Estimates for ideal, clean interfaces

We ran ML-estimated r²SCAN+rVV10 on P-1 HfZrO4(001) [baddeleyite (001)] on Fm-3m RbI(110) and found that its work of interfacial separation is 0.38 J/m2.
When P6/mmm MgB2(10-11) on C2/m Ga2O3(100) is calculated with ML-estimated r²SCAN+rVV10 (remark: this method failed a lab check: work of separation), the work of interfacial separation is 1.1 J/m2.
When P-6m2 MoP(10-10) grown on Fm-3m NaCl(100) is calculated with ML-estimated r²SCAN+rVV10 (remark: this method failed a lab check: work of separation), the work of interfacial separation is 0.3 J/m2.
We ran ML-estimated r²SCAN+rVV10 on P-3m1 HfTe2(0001) grown on P6/mmm LaZn5(10-10) and found that its work of interfacial separation is 1.14 J/m2.
We ran ML-estimated r²SCAN+rVV10 on Mo-terminated Mo3Si(001) (A15 structure) covered by Fe(110) (remark: this method has passed no lab check, and failed one on pairs that react) and found that its work of separation (WoS) is 4.98 J/m2.
We ran ML-estimated r²SCAN+rVV10 on Fm-3m ThGe(100) grown on P63/mmc BN(0001) (remark: this method failed a lab check: work of separation) and found that its work of interfacial separation is 0.4 J/m2.
When P4/mmm PdHg(101) on P63/mmc Hf3Al3C5(0001) is calculated with ML-estimated r²SCAN+rVV10, the work of interfacial separation is 2.94 J/m2.
When Pm-3n Mo3Ge(110) on Pm-3m SrTl(111) is calculated with ML-estimated r²SCAN+rVV10, the work of interfacial separation is 2.49 J/m2.
When Fm-3m Au(111) on Fm-3m Co2FeAl(111) is calculated with ML-estimated r²SCAN+rVV10, the work of interfacial separation is 3.19 J/m2.
When P-6m2 TaN(10-10) grown on P4/mmm TiAl(110) is calculated with ML-estimated r²SCAN+rVV10, the work of interfacial separation is 3.23 J/m2.
We ran ML-estimated r²SCAN+rVV10 on Fdd2 Y3Ge5(001) grown on Pm-3m YbIn(100) and found that its work of interfacial separation is 1.99 J/m2.
When R-3c AlF3(01-12) grown on P212121 Ag2GeO3(010) is calculated with ML-estimated r²SCAN+rVV10, the work of interfacial separation is 1.02 J/m2.